Surrogate-model predictions

{"formula": "Pnma Ni2Si(001) on Cmcm HfGe2(021)", "xc": "ML-predicted r2SCAN+rVV10", "work of separation [J/m²]": 2.71}
{"formula": "Pnnm PtGe2(101) on Fm-3m KCl(100)", "xc": "ML-predicted r2SCAN+rVV10", "remark": "this method failed a lab check: work of separation", "work of separation [J/m²]": 0.46}
{"formula": "ThN(111) (Fm-3m) grown on RbSmO2(0001) (R-3m)", "xc": "ML-predicted r2SCAN+rVV10", "remark": "this method failed a lab check: work of separation", "work of separation [J/m²]": 0.55}
{"formula": "Sc3InN(110) (Pm-3m) grown on ZnCl2(010) (Pna21)", "xc": "ML-predicted r2SCAN+rVV10", "remark": "this method failed a lab check: work of separation", "work of separation [J/m²]": 1.83}
{"formula": "Ca(110) (Fm-3m) grown on SiS2(100) (Ibam)", "xc": "ML-predicted r2SCAN+rVV10", "remark": "this method failed a lab check: work of separation", "work of separation [J/m²]": 0.52}
{"formula": "Ta(111) (Im-3m) grown on AlInAs2(100) (P-4m2) [zincblende (110)]", "xc": "ML-predicted r2SCAN+rVV10", "remark": "this method failed a lab check: work of separation", "work of separation [J/m²]": 3.02}
{"formula": "Ti2O(0001) (P-3m1) grown on Mg4Nb2O9(0001) (P-3c1)", "xc": "ML-predicted r2SCAN+rVV10", "remark": "this method failed a lab check: work of separation", "work of separation [J/m²]": 3.08}
{"formula": "Ir(111) bonded to Pd2Si(10−11)", "xc": "ML-predicted r2SCAN+rVV10", "remark": "this method has passed no lab check, and failed one on pairs that react", "work of separation [J/m²]": 3.43}